Ag1 Pd1 Zn3 (space group No. 62)
functional: ML-DFT-r2SCAN
predicted bandgap energy: 0.00 eV

ZnNiIn4Al4F30 (space group P-1)
functional: ML-r²SCAN+rVV10
predicted bandgap energy: 1.64 eV